At the ML-r²SCAN level, LiTb4Ir4 [Pnma] (remark: 4f levels left out) shows an estimated band gap of 0.0 eV. At the ML-r2SCAN+rVV10 level, Mg5Sb4Sc [#164] shows an estimated band gap of 0.0 eV.